compound	space group	system	theory	remark	result
MgGaON	P4/mmm	-	ML-r2SCAN meta-GGA	-	electronic permittivity 5.04
magnesium silicon nitride	Pmc2₁, #26	(010) surface plane	ML-r2SCAN meta-GGA	-	ionization potential 4.20 eV
LiAsTeO₆	P4₂nm, #102	(100) surface plane	an ML model of the study of adsorption in HSE06+D4 (starting from r²SCAN's structures)	-	adsorption energy of O by HSE06+D4 3.39 eV
amorphous tantalum-silicon-nitrogen (86 at.% Ta, 9 at.% Si and 5 at.% N, 2.926 g/cc)	-	-	ML-r²SCAN+rVV10	a learned potential made the glass	formation energy 0.25 eV/atom
Mg₃CdSe₄	P4̄m2, #115	-	ML-r²SCAN+rVV10, quasi-harmonic to first order	-	mean linear thermal expansion at 300 K by r2SCAN 4.5 10⁻⁶/K
film of X₁-La₂SiO₅(100) on chalcopyrite CuBS₂(110)	-	-	ML-r²SCAN+rVV10	this method failed a lab check	work of separation 0.53 J/m²
amorphous Ti59Si22Mg19 oxide	-	-	an ML model of a learned potential	-	density 3.62 g/cm³
CdS0.375Se0.5625Te0.0625/In0.3125Ga0.6875As0.9375P0.0625 on ZnTe(001)	-	-	ML-HSE06+SOC	this method failed a lab check	hole barrier from the first layer into the second -0.96 eV
amorphous silicon-selenium-sulfur (29 at.% Si, 59 at.% Se and 12 at.% S)	-	-	ML-r²SCAN+D3	a learned potential made the glass	formation energy -0.40 eV/atom
CaAlTaO₅	P2₁/c, #14	-	ML-r²SCAN, quasi-harmonic to first order	-	mean linear thermal expansion at 300 K by r2SCAN 6.4 10⁻⁶/K
ZnCdP4O12	P-62c	(0001) surface, from the bulk band edges	ML-HSE06 hybrid DFT	-	ionization potential 9.12 eV
Y₆Co₂Pt	C2/m, #12	-	ML-r2SCAN meta-GGA	-	plasma frequency 1.96 eV
Rb₆As₂TeSe₃Co₄	P2₁/m, #11	(010) surface plane	ML-r2SCAN meta-GGA	-	surface energy 0.23 J/m2
Au2Pb on 6H-SiC(0001)	-	-	ML-r2SCAN meta-GGA	-	interface energy 1.34 J/m²
Yb3Mg4Si3Ge3W3	Cmcm	(010) surface	ML-r2SCAN meta-GGA	-	surface energy 0.94 J/m2
NbNi₃ deposited on indium phosphide (110)	-	-	ML-r2SCAN meta-GGA	-	interface energy 0.59 J/m²
RuPdSi₂	Pmma, #51	-	ML-DFT (PBEsol)	-	resistivity at 300 K 14.4 μΩ cm
AcAl₇W₁₂O₄₈	P1, #1	-	ML-r2SCAN meta-GGA	-	bulk modulus 35.0 GPa
osmium(0001) in contact with S-terminated Ti₂SC(0001) (211 MAX structure)	-	-	ML-r²SCAN+rVV10	this method failed a lab check	work of separation 2.41 J/m²
film of hexagonal manganese telluride (101̄0) on orthorhombic CsS(101), fit 3	-	-	ML-r²SCAN+rVV10	this method failed a lab check	work of separation 0.23 J/m²
NiZn deposited on β-Ga₂O₃(010)	-	-	ML-r2SCAN meta-GGA	-	interface energy 1.52 J/m²
Li₈ThSe₆	R3̄, #148	Nb_{Th} center	ML-HSE06 hybrid DFT	further charges may be stable	transition level above valence band (+1/0) 1.52 eV
P42/mnm MgH2(100) on Fm-3m ScN(100)	-	-	ML-r²SCAN+rVV10 with HSE06 band edges	-	valence offset (film less substrate) -2.15 eV
InPSe₂S₂	P1̄, #2	(100) surface plane, from the bulk band edges	ML-r²SCAN+rVV10	-	ionization potential 6.28 eV